The numbers that follow are not calculations or measurements: all are machine-learned estimates of what the specified method would give. Some random noise has been added.

Method: ML-predicted r²SCAN+rVV10; property: impurity-modified work of separation; structure: α-cristobalite-structured SiO2(111) covered first with Cr at an areal density of 9.5 nm^-2 and then with Rh(111) (remark: this method failed a lab check: a work of adhesion's change between two substrates); value: 2.0 J/m^2.
For the relaxed separation work (lower of the values for leaving the impurity on the film or on the substrate) for Sr(111) on Al-terminated Ti2AlC(0001) with 4.8 atoms/nm² of C where the two meet (remark: this method has passed no lab check, and failed one on pairs that react), the ML-predicted r²SCAN+rVV10 value is about 1.8 J/m^2.
The entry for Ir(111)/TiN(110) with F at a dose of 7.9e14 cm^-2 between film and substrate (remark: this method has passed no lab check, and failed one on pairs that react) records the ML-predicted r²SCAN+rVV10 work of separation as 0.3 J/m^2.
Question: For TiN(001) on baddeleyite-structured ZrO2(-111) with 6.8 Cl atoms per square nanometre where the two meet (remark: not checked against measurements), what is the relaxed interfacial work of separation in ML-predicted r2SCAN meta-GGA? Answer: about 0.11 J/m^2.
Checked the ML-predicted r²SCAN+rVV10 relaxed adhesion energy (work per area to split the interface, minimized over which surface keeps the impurity) for an overlayer of Bi(0001) on ZnO(10-10) with 14.2 atoms of N per square nanometre at the buried interface (remark: this method failed a lab check: a work of adhesion's change between two substrates) and got 0.3 J/m^2.
ML-predicted r²SCAN+rVV10 work of adhesion (energy per area to part the interface into relaxed surfaces, leaving the impurity where the energy is lower) for NiAl(110) on Ti2N(110) with 4.8e14 atoms/cm² of Cr where the two meet (remark: this method has passed no lab check, and failed one on pairs that react): 3.6 J/m^2.
Evaluating the impurity-modified work of separation for the Pt(111)-on-Ni2B(101) interface carrying S at 4.2 atoms per nm² (remark: this method has passed no lab check, and failed one on pairs that react) with ML-predicted r²SCAN+rVV10 gives about 2.38 J/m^2.
Going by ML-predicted r²SCAN+rVV10, the separation energy per unit area (after relaxation, impurity kept on the side that minimizes the energy) for KCl(001) covered first with 0.50 ML of F and then with Sn(100) (remark: this method failed a lab check: a work of adhesion's change between two substrates) should be 0.2 J/m^2.
With the ML-predicted r²SCAN+rVV10 functional, the relaxed adhesion energy (work per area to split the interface, minimized over which surface keeps the impurity) for the Al3Sc(111)/HfC(001) interface with 9.3e14 Cl atoms per square centimetre (remark: this method has passed no lab check, and failed one on pairs that react) works out to 0.69 J/m^2.
The relaxed separation energy per unit area obtained with ML-predicted r2SCAN meta-GGA for the In(101)/polar orthorhombic hafnia-structured HfO2(100) interface after the addition of Mn at a dose of 4.0e14 cm^-2 (remark: not checked against measurements) is 0.5 J/m^2.
If ML-predicted r2SCAN meta-GGA is used for the Mo(110)/TiO2-terminated SrTiO3(001) interface after the addition of 3.3 atoms/nm² of Mg (remark: not checked against measurements), the resulting relaxed interfacial work of separation is 1.2 J/m^2.
If ML-predicted r2SCAN meta-GGA is used for Au(111) deposited over 5.5 atoms of Al per square nanometre on Mo-terminated MoB2(0001) (remark: not checked against measurements), the resulting interfacial work of separation (both surfaces relaxed, impurity retained by the one that binds it more strongly) is 2.89 J/m^2.
In this work, the relaxed separation energy per unit area for the interface between Cr(110) and β-silicon nitride-structured Si3N4(10-10) containing Zr at a coverage of 0.44 ML (remark: not checked against measurements) at the ML-predicted r2SCAN meta-GGA level is 3.75 J/m^2.
Turning to an overlayer of Pb(001) on NiSi(011) with H at a coverage of 1.31 ML at the buried interface (remark: not checked against measurements), the ML-predicted r2SCAN meta-GGA relaxed work of separation amounts to 0.1 J/m^2.
The entry for an interface holding B at a dose of 7.4e14 cm^-2 between Cu(111) and MgB2(10-11) (remark: not checked against measurements) records the ML-predicted r2SCAN meta-GGA relaxed work of separation as 2.27 J/m^2.
Within the ML-predicted r2SCAN meta-GGA approximation, the relaxed work of separation (cost per unit area of detaching the film, with the impurity on the more favourable face) for a layer of Rh(001) on a substrate of ScPO4(100) with an amount of H equivalent to 0.44 ML sandwiched between them (remark: not checked against measurements) takes the value about 0.2 J/m^2.
With ML-predicted r²SCAN+rVV10, the relaxed work of adhesion for the interface between RuAl(110) and LaScO3(001) containing Si at an areal density of 9.7 nm^-2 (remark: this method failed a lab check: a work of adhesion's change between two substrates) is 1.9 J/m^2.
